Learned estimates of DFT results for possibly hypothetical materials:

With ML-r²SCAN, we obtain for Mg2Ru6CrV3 [P-3m1] a bulk modulus B of 219 GPa.
With ML-GGA-PBEsol, we obtain for CuAl4Zr2Ho [P-6] an electron-phonon resistivity at 300 K of 37 uOhm cm.
Calculations on UK2RbCl6 [C2] with ML-r2SCAN+U yield a conduction-band effective mass of 2.1 m₀.
Calculations on Fdd2 Au2O3(110) on Pbam Bi2Al4O9(001), fit 3 with ML-r2SCAN+rVV10 with HSE06 band edges yield a barrier height for holes going from Au2O3 to Bi2Al4O9 of 0.2 eV.
With ML-r2SCAN+rVV10, we obtain for amorphous Y32.4Al6La1.6O60 (remark: a learned potential made the glass) a Young's modulus E of 112 GPa.
Calculations on Re4N [P2/m] with ML-r²SCAN yield a formation energy per atom of 0.0 eV per atom.
Calculations on TaTi2O3 [P-6] with ML-r²SCAN yield a predicted Eg of 0.0 eV.
Calculations on the (1 0 5) facet of CrAl3 [Immm] with ML-r²SCAN yield an electron work function of 4.3 eV.
With ML-r2SCAN+rVV10 with HSE06 band edges, we obtain for a N(Te) center in Sb2Te2Se [R-3m] (growth conditions giving the lowest defect formation energy) (remark: further charges may be stable) a defect formation energy with EF halfway between the VBM and CBM of 2.6 eV.
With ML-r²SCAN, we obtain for a crystalline Ta3WN4 gate on a-HfO2 (remark: a learned potential made the glass) a work of separation W_sep without relaxation of 1.3 J m⁻².
With ML-r2SCAN+rVV10 with HSE06 band edges, we obtain for the Sn(101)/single-layer GaS junction (remark: this method failed a lab check) an electron barrier height of 0.6 eV.
Calculations on Be on Te's site in MgBe2Te3 [Cc] (in the growth that favours it most) with ML-r2SCAN+rVV10 with HSE06 band edges (remark: further charges may be stable) yield a defect formation energy with EF halfway between the VBM and CBM of 3.6 eV.
With ML-r2SCAN+rVV10, we obtain for amorphous ZrGeAs (atomic ratio Zr:Ge:As = 33:38:29) (remark: a learned potential made the glass) a density of 6.1 g/cm³.
Calculations on PtRb2I4 [I4/mmm] with ML-HSE yield a predicted Eg of 2.3 eV.
With ML-r²SCAN, we obtain for the (10-10) facet of Cu3Cr [P63/mmc] an electron work function of 4.6 eV.
Calculations on a film of Fm-3m CsH(100) on Cmcm CaSO4(001) with ML-r2SCAN+rVV10 (remark: this method failed a lab check) yield a work of separation of 0.4 J m⁻².
With ML-r2SCAN with HSE06 band edges, we obtain for the WRh3/Si(111) metal-semiconductor junction (remark: this method failed a lab check) an electron barrier height of 0.6 eV.
With ML-RPBE, we obtain for the (1 1 1) facet of Pb3NiCo13La5 [P4/mmm] a RPBE ΔE_ads(*S) of -2.4 eV.
With ML-r2SCAN+rVV10 with HSE06 band edges, we obtain for a H(i) center in ordered Sr0.5Ca0.5P [P-62m] (growth conditions giving the lowest defect formation energy) (remark: further charges may be stable) a defect formation energy with EF halfway between the VBM and CBM of 0.7 eV.
With ML-r²SCAN, we obtain for a Sr3Mo gate on a-Al2O3 (remark: a learned potential made the glass) a work of separation W_sep without relaxation of 2.6 J m⁻².
With ML-r²SCAN, we obtain for Pt5ZrBa4 [P3m1] a formation energy per atom of -0.9 eV per atom.
With ML-r2SCAN+rVV10, we obtain for amorphous Zr19.1Ta7.5Si3.9Y1.9O67.6 (remark: a learned potential made the glass) an energy of formation of -3.4 eV per atom.
Calculations on AuCu2RbS2 [C2/m] with ML-r2SCAN+rVV10 yield a conduction-band effective mass of 0.4 m₀.
With ML-r2SCAN+rVV10 with HSE06 band edges, we obtain for 4H SiC(11-20) on F-43m AlP(100) a barrier height for holes going from SiC to AlP of 0.0 eV.
With ML-HSE, we obtain for RhCrPtO6 [P-31c] a predicted Eg of 0.0 eV.
With ML-r2SCAN with HSE06's shift, we obtain for amorphous ZrSeS (atomic ratio Zr:Se:S = 30:53:17) (remark: a learned potential made the glass; this method failed a lab check) a predicted Tauc-plot optical bandgap of 1.9 eV.
Calculations on amorphous AsSbTeS (atomic ratio As:Sb:Te:S = 32:3:38:27) with ML-HSE (remark: a learned potential made the glass) yield a predicted band gap excluding tail states of 1.6 eV.
Calculations on migration of the Mg vacancy in güggenite (MgCu2O3) (ion charge: 2, path: the easiest) with ML-r2SCAN on a learned potential's paths yield a diffusion barrier of 1.5 eV.
Calculations on Hf(0001) on a Sr2TiO4(001) (K2NiF4 type) substrate with ML-r2SCAN+rVV10 (remark: this method failed a lab check) yield a work of separation of 1.6 J m⁻².
Calculations on a Ta(Th) center in Ta2ThO7 [Cmcm] with an ML model of the study of a defect (r2SCAN, against HSE06's band edges, with one trapped carrier's self-interaction removed) (remark: further charges may be stable) yield an E_f(defect) at EF = (EV + EC)/2 for the most favorable chemical potentials of 0.0 eV.
Calculations on Nb16TiHf4C4 [C2/m] with ML-r²SCAN yield a modulus of rigidity (G) of 52 GPa.
Calculations on InP/In0.875Ga0.125As0.4375P0.5625 on InP(110) with ML-HSE06 + SOC (remark: this method failed a lab check) yield a barrier height for electrons going from InP to In0.875Ga0.125As0.4375P0.5625 of -0.2 eV.